Approximate values from a learned model (not simulated directly)

We ran ML-r²SCAN+rVV10 with HSE06 band edges on Co(0001) on rutile-structured ZnF<sub>2</sub>(110) and found that its Schottky barrier Φ<sub>n</sub> is 1.70 eV. When Ti(0001) on Si2N2O(010) (sinoite structure) is calculated with ML-r²SCAN+rVV10 with HSE06 band edges, the Schottky barrier Φ<sub>n</sub> is 3.37 eV. When CoAl(110) on Mg-terminated cubic perovskite-structured KMgF<sub>3</sub>(001) is calculated with ML-r²SCAN+rVV10 with HSE06 band edges, the Schottky barrier Φ<sub>n</sub> is 4.51 eV. We ran ML-r²SCAN+rVV10 with HSE06 band edges on CuZn(110) on litharge-structured SnO(001) and found that its Schottky barrier Φ<sub>n</sub> is -0.26 eV. We ran ML-r²SCAN+rVV10 with HSE06 band edges on Cu(111) on A-type sesquioxide-structured La<sub>2</sub>O<sub>3</sub>(0001) and found that its Schottky barrier Φ<sub>n</sub> is 2.28 eV. When Cd(0001) on ZrO2-ended BaZrO3(001) (cubic perovskite structure) is calculated with ML-r²SCAN+rVV10 with HSE06 band edges, the Schottky barrier Φ<sub>n</sub> is 1.56 eV. We ran ML-r²SCAN+rVV10 with HSE06 band edges on Pd(111) on delafossite-structured CuAlO<sub>2</sub>(01−12) and found that its Schottky barrier Φ<sub>n</sub> is 2.07 eV. We ran ML-r²SCAN+rVV10 with HSE06 band edges on Co(0001) on TiO2-terminated cubic perovskite-structured SrTiO<sub>3</sub>(001) and found that its Schottky barrier Φ<sub>n</sub> is 0.35 eV. When Sn(100) on lithiophosphate-structured Li<sub>3</sub>PO<sub>4</sub>(010) is calculated with ML-r²SCAN+rVV10 with HSE06 band edges, the Schottky barrier Φ<sub>n</sub> is 4.56 eV. We ran ML-r²SCAN+rVV10 with HSE06 band edges on CuAu(101) on B-type pentoxide-structured Ta<sub>2</sub>O<sub>5</sub>(100) and found that its Schottky barrier Φ<sub>n</sub> is 0.65 eV. When TiAl(101) on Li-terminated γ-LiAlO2-structured LiAlO<sub>2</sub>(101) is calculated with ML-r²SCAN+rVV10 with HSE06 band edges, the Schottky barrier Φ<sub>n</sub> is 1.84 eV. When Sr(111) on Al<sub>2</sub>O<sub>3</sub>(0001) (corundum type) is calculated with ML-r²SCAN+rVV10 with HSE06 band edges, the Schottky barrier Φ<sub>n</sub> is 2.81 eV.